A fitted model's guesses (not simulated directly).

With ML-r²SCAN, we obtain for monoclinic GaTi₂SiN₅ (space group P2/c) a bulk modulus B of 196 GPa. With ML-r²SCAN, we obtain for tetragonal LaCrCoGe₂ (space group P4/nmm) a bulk modulus B of 95 GPa. With ML-r²SCAN, we obtain for hexagonal Sc₂MnP (space group P6₃/mmc) a bulk modulus B of 79 GPa. Calculations on tetragonal Zr₄TiGa (space group P4/mmm) with ML-r²SCAN yield a bulk modulus B of 98 GPa.